# Predictions of a model fitted to DFT for real and hypothetical materials

[ML-r²SCAN+U] Mn2Si4S11 (P-1): electron effective mass m* = 5.0 m0
[ML-r²SCAN+rVV10] P63/mmc PdTe(10-10) on P42/mnm SnO2(110), coincidence cell 2 (remark: this method failed a lab check): work per unit area to separate the interface into two free surfaces = 0.77 J/m2
[ML-r²SCAN+rVV10] amorphous P21Se79 (remark: a learned potential made the glass): Young modulus = 13.3 GPa
[ML-HSE06] orthorhombic Zr2AsPd2S5 (No. 29): predicted bandgap energy = 0.00 eV
[ML-r2SCAN] hexagonal Ca6MnGa2 (No. 189): bulk modulus B = 29.4 GPa
[ML-r²SCAN with HSE06 band edges] Rh3Te2 on 6H-SiC(000-1) (remark: this method failed a lab check): ΦBn = 1.14 eV
[ML-r2SCAN] rhombohedral Ti4Ni3 (No. 148): bulk modulus B = 155 GPa
[ML-r2SCAN] crystalline Hf3Zr–a-ZrO2 interface (remark: a learned potential made the glass): work of separation W_sep without relaxation = 4.56 J/m2
[ML-r²SCAN+rVV10] IrP2O7 (P21/m): predicted bandgap energy = 0.11 eV
[ML-r2SCAN] Mg3RuO5 (C2/m), (110) surface: ionization potential (IP) = 3.87 eV
[ML-RPBE] cubic SrGe3WN3 (No. 221), (111) face: OH adsorption energy using the revised PBE functional of Hammer, Hansen and Nørskov = -0.73 eV
[ML-r2SCAN] hexagonal DyNbB4 (No. 191), neutral boron monovacancy, B-rich limit: E_f = 2.77 eV
[ML-PBEsol+U] LiMnTi(PO4)3 (Cc): εs = 12.2
[an ML model of a calculation of effective masses (r²SCAN on HSE06's structure, without spin-orbit coupling)] trigonal Sr2H2O (No. 164): mean hole effective mass mh* = 0.85 m0
[ML-r2SCAN] hexagonal ordered NiCuGa0.25Al1.75 (No. 174): free-carrier plasma frequency = 5.22 eV
[ML-r2SCAN] monoclinic Ba3IrO6 (No. 14), (010) face, from the bulk band edges: ionization potential (IP) = 4.76 eV
[ML-r2SCAN] tetragonal LiAcNH (No. 129) (remark: without LO-TO splitting): ω_max(Γ) = 901 1/cm
[ML-r²SCAN+rVV10] P6/mmm VB2(10-12) on F-43m AlP(110) (remark: this method failed a lab check): work per unit area to separate the interface into two free surfaces = 2.53 J/m2
[ML-r²SCAN with HSE06 band edges] monoclinic PbV2O6 (No. 15), antisite vanadium on the lead sublattice, at the chemical potential limit most favorable to the defect (remark: further charges may be stable): formation energy with the Fermi level at midgap = 1.02 eV
[ML-r2SCAN] largely disordered MgAg on amorphous ZrO2 (remark: a learned potential made the glass; this method failed a lab check): effective work function = 3.54 eV
[ML-r2SCAN] monoclinic InCuVO5 (No. 15): electron effective mass m* = 7.2 m0
[ML-HSE06] monoclinic WO3 (No. 8), (10-1) face, from the bulk band edges: ionization potential (IP) = 9.37 eV
[ML-r²SCAN+U] BiRuO4 (P21/c): ΔEf = -1.19 eV atom⁻¹
[ML-HSE06] Cr2Ti2O7 (P21/c): electronic contribution to the dielectric constant = 5.28